Machine-learning estimates, not calculations

| Crystal | Method | Remark | Work of separation [J/m²] |
|---|---|---|---|
| Im-3m Fe(110) on Fm-3m Rb2Se(110) | ML-estimated r²SCAN+rVV10 | this method failed a lab check: work of separation | 0.9 |
| trigonal HfTe2(0001)/fcc Ag(100) junction | ML-estimated r²SCAN+rVV10 | - | 0.9 |
| R-3m PtTe(0001) on P213 CoSi(111) | ML-estimated r²SCAN+rVV10 | - | 1.8 |
| cubic YPt3(100)/rutile IrO2(100) junction | ML-estimated r²SCAN+rVV10 | - | 3.2 |
| cubic PrB6(111)/orthorhombic CaNb2O4(010) junction | ML-estimated r²SCAN+rVV10 | this method failed a lab check: work of separation | 1.3 |
| rhombohedral Cs2O(0001)/tetragonal HfO2(101) junction | ML-estimated r²SCAN+rVV10 | - | 0.4 |
| Pbcn Rh2S3(010) on Fm-3m BaF2(110) | ML-estimated r²SCAN+rVV10 | - | 0.4 |
| orthorhombic SrSn(010)/tetragonal Ba2TiSi2O8(100) junction | ML-estimated r²SCAN+rVV10 | this method failed a lab check: work of separation | 0.8 |
| Ca(111) on Ta-ended TaB2(0001) (aluminium diboride structure) | ML-estimated r²SCAN+rVV10 | this method has passed no lab check, and failed one on pairs that react | 2.1 |
| antifluorite Rh2P(100)/C15 MgCu2(100) junction | ML-estimated r²SCAN+rVV10 | - | 3.4 |
| triclinic HfZrO4(110) [baddeleyite (110)]/tetragonal BaAl2Te4(100) junction | ML-estimated r²SCAN+rVV10 | - | 0.4 |
| cubic RbAu(100)/cubic BaZrO3(100) junction | ML-estimated r²SCAN+rVV10 | - | 0.9 |
| zinc-blende ZnTe(110)/tetragonal BaTiO3(210) junction | ML-estimated r²SCAN+rVV10 | - | 0.8 |
| TaN(10-10) [P-62m]/tetragonal SrO2(001) junction | ML-estimated r²SCAN+rVV10 | this method failed a lab check: work of separation | 4.7 |
| P-6m2 MoC(10-10) on I4/mcm Pt3Ge(101) | ML-estimated r²SCAN+rVV10 | - | 3.6 |
| cubic LuPd(110)/trigonal SrZn2P2(10-11) junction | ML-estimated r²SCAN+rVV10 | this method failed a lab check: work of separation | 1.3 |